{"formula": "Al₄Sb₂Te₃", "sg": "#44", "case": "Hᵢ", "xc": "an ML model of the study of a defect (r²SCAN+rVV10, against HSE06's band edges)", "remark": "further charges may be stable", "defect's formation energy in mid-gap, under the growth that favours it [eV]": 1.22}
{"formula": "Tb₂Se₃", "sg": "#62", "case": "Tb(Se), in the growth that favours it most", "xc": "ML-r²SCAN+rVV10 with HSE06 band edges", "remark": "further charges may be stable", "formation energy with Fermi level in mid gap [eV]": 1.35}
{"formula": "LaY₃O₆", "sg": "#148", "case": "La(Y), in the growth that favours it most", "xc": "ML-r²SCAN with HSE06 band edges", "remark": "further charges may be stable", "formation energy with Fermi level in mid gap [eV]": 0.22}
{"formula": "WBSe₂S", "sg": "#160", "case": "Hᵢ", "xc": "an ML model of the study of a defect (r²SCAN+rVV10, against HSE06's band edges)", "remark": "further charges may be stable", "defect's formation energy in mid-gap, under the growth that favours it [eV]": 1.98}